Estimated by a model fitted to DFT

La (001)–Ti$_2$N (110) interface by ML-predicted r2SCAN+rVV10 (remark: this method has passed no lab check, and failed one on pairs that react) => ideal work of separation 2.47 J m-2
AcOBr (001) (P4/nmm) covered by BaO (100) (Fm$\bar{3}$m) by ML-predicted r2SCAN+rVV10 => ideal work of separation 0.16 J m-2
Fe (111) (Im$\bar{3}$m) covered by Co$_2$MnGa (100) (Fm$\bar{3}$m) by ML-predicted r2SCAN+rVV10 => ideal work of separation 5.02 J m-2
P63/mmc Hf(10-10) on Fd-3m YRh2(110) by ML-predicted r2SCAN+rVV10 => ideal work of separation 4.53 J m-2